Estimates from a network trained on simulations for materials that may not exist (not calculations):

Ba2ZnZr2O7 in P-421m by ML-DFT (r2SCAN) → electronic dielectric constant 4.0
Al2AsP in R3m by ML-HSE06+D3 → electronic dielectric constant 7.7
Li8P2Se in Immm by ML-r²SCAN and r²SCAN+rVV10 → electronic dielectric constant 5.8
CuGaSi2P4 in I-42m by ML-HSE06+D3 → electronic dielectric constant 10